lanthanum monoselenide (Fm-3m), neutral V_Se center, selenium chemical potential at its upper limit | ML-r²SCAN+rVV10 | energy of formation: 5.10 eV
Sr3Ga4O9 (strontium gallium oxide) (P-1) | ML-DFT-r2SCAN | ε(0): 9.4
Mg2Hf3Pt3 intermetallic (P6_3/mcm) | ML-DFT-r2SCAN | free-carrier plasma frequency: 2.96 eV
HfTl on amorphous Al2O3 | ML-DFT-r2SCAN (remark: a learned potential made the glass; this method failed a lab check) | effective workfunction Φ_eff: 3.90 eV
H33C26N9 (P-1) | ML-r²SCAN+rVV10 | hole effective mass mp*: 10.5 mₑ
NbN (P63/mmc), (20-23) surface | ML-DFT-r2SCAN | surface energy: 2.52 J m-2
monolayer antimonene on Co(10-10) | ML-r²SCAN+rVV10 | work per unit area to rigidly separate the interface: 2.33 J m-2
ZnSe(110)/Sc2Pt interface | ML-DFT-r2SCAN | interfacial energy: -0.75 J m-2
C24H34N4NiS4 (P-1) | ML-r²SCAN+rVV10 | hole effective mass mp*: 17.8 mₑ
amorphous P52Si21Zn17Hf10 oxide | ML-r²SCAN+rVV10 (remark: a learned potential made the glass) | formation energy: -2.57 eV atom⁻¹
Ga2AsSb(001)/Hf2Au interface | ML-r²SCAN with HSE06 band edges (remark: this method failed a lab check) | barrier height ΦBn: -0.02 eV
glassy lanthanum zinc aluminum gallium oxide (La0.37Zn0.31Al0.18Ga0.14O1.345) | ML-r²SCAN+rVV10 (remark: a learned potential made the glass) | E-modulus: 87 GPa
MgZnTe2 (I-42d), (110) surface, from the bulk band edges | ML-DFT-HSE06 | ionization potential (IP): 6.02 eV
C9H12O5 (C2/c) | ML-DFT-r2SCAN | ε(0): 3.87
glassy Ge-Te-Se (28 at.% Te and 15 at.% Se, balance Ge) | ML-DFT-HSE06 (remark: a learned potential made the glass) | predicted electronic band gap ignoring tail states: 1.36 eV
C16H14N2OS2 (I222) | ML-r²SCAN+rVV10 | hole effective mass mp*: 8.6 mₑ
magnesium orthosilicate (I4/mmm), F_O center | ML-r²SCAN with HSE06 band edges (remark: further charges may be stable) | E(0/−1) - E_VBM: 5.93 eV
Fe(SO4)2(100) (P1) | ML-DFT-r2SCAN | E_ads of H2O (r2SCAN): -0.98 eV
Pt2HfO6 (platinum hafnium oxide) (Cmmm), (010) facet, from the bulk band edges | ML-DFT-r2SCAN | ionization potential (IP): 6.83 eV
ordered Sc0.25In0.75N (I-42m), Br_i center | an ML model of the study of a defect (r²SCAN, against HSE06's band edges) (remark: further charges may be stable) | E_form (mid-gap Fermi level, growth conditions favoring the defect): 5.44 eV
Ta3W5Cr4 intermetallic (C2/m), (40-1) facet | ML-DFT-PBEsol | work function Φ: 4.47 eV
C6H5FN2O4 (Pc), (100) surface | ML-r²SCAN+rVV10 | ionization potential (IP): 6.47 eV
Nd2MoO6 (P21/c), Nd migration by the interstitial mechanism, charge: 3, path: the easiest | ML-HSE06 on a learned potential's paths | migration barrier: 1.10 eV
BaMoO4 (I41/amd) | ML-DFT-r2SCAN | high-frequency dielectric constant ε∞ (r2SCAN): 2.99